Compound	Method	Free energy of segregation to grain boundaries [eV]
solid solution of selenium in cobalt at a temperature of 500 K	ML-DFT-r2SCAN	-0.80